Surrogate-model predictions for materials that may not exist.

arsenic(V) oxide (110) in Pmmn, orthorhombic was studied in ML-r²SCAN, where its ionization potential (IP) equals 8.78 eV.

Within ML-HSE06, Dy2CuS2O14Te2 in P-1, triclinic (remark: 4f levels left out) is found to have an estimated energy gap of 4.33 eV.

Zn2Ni3La2 in C2/m, monoclinic was studied in ML-r²SCAN, where its shear modulus equals 24.8 GPa.

a β-Al0.25In0.25Ga1.5O3/β-Al1.5In0.25Ga0.25O3 heterostructure on a (010) β-AlGaO3 substrate was studied in an ML model of a dielectric-dependent hybrid + SOC (remark: this method failed a lab check), where its CBO (second layer relative to the first layer) equals 1.03 eV.

SnZnOSe in Pnma, orthorhombic was studied in ML-HSE06, where its high-frequency dielectric constant ε∞ equals 7.03.

Mn_i in MnGeO4 in Pbcn, orthorhombic (growth conditions giving the lowest defect formation energy) was studied in ML-r2SCAN with HSE06 band edges (remark: further charges may be stable), where its E_form (EF at midgap) equals 2.03 eV.

Within ML-r²SCAN, GaCuRh2Sc4 (10-11) in R-3m, rhombohedral is found to have an electron work function of 3.44 eV.

La0.5Bi0.5Al0.75Sc0.25O3/LaAl0.75Sc0.25O3 on SrTiO3(001) was studied in an ML model of a dielectric-dependent hybrid + SOC (remark: this method failed a lab check), where its VBO (first layer relative to the second layer) equals 0.36 eV.

AgGa3Zn3AlCa2 in P3m1, trigonal was studied in ML-r²SCAN, where its Drude plasma frequency equals 5.15 eV.

Within ML-r2SCAN+rVV10, Nb3SbS6 in Amm2, orthorhombic is found to have a heat of formation of -1.12 eV per atom.

a NbCrN/In2AsP(110) Schottky contact was studied in ML-r2SCAN with HSE06 band edges (remark: this method failed a lab check), where its φBn equals -0.15 eV.

Within ML-r2SCAN+rVV10, amorphous Pb12Se75S13 (remark: a learned potential made the glass) is found to have a mass density of 4.55 g/cm3.

Within ML-r2SCAN+rVV10, a Ti(0001) coating on CuAl2-type Ni2B(101) (remark: this method failed a lab check) is found to have a W_sep of 5.36 J m-2.

Within ML-r²SCAN, amorphous aluminum lanthanum hafnium oxide (La/(Al+La+Hf) = 0.33, Hf/(Al+La+Hf) = 0.14) (remark: a learned potential made the glass) is found to have a static relative permittivity of 15.6.

Vac_O^{0} in sodium permanganate in I41/a, tetragonal (in the oxygen-rich limit) was studied in ML-r²SCAN, where its ΔEf equals 1.29 eV.

Within ML-r2SCAN+rVV10, Ba3Te2Se (10-14) in P-3m1, trigonal (from the bulk band edges) is found to have an ionization potential (IP) of 4.56 eV.